ML-estimated forbidden gap of CuTiSe2 is 0.13 electron volts at RT.
ML-estimated forbidden gap of KH2.3Rb0.7Se2O6 is 5.01 electron volts at RT.
ML-estimated compression modulus of Hf2EuGe7 is 84 gigapascals at RT.
ML-estimated workfunction of NdNi0.72Bi1.926Zn0.214 is 3.52 eV at RT.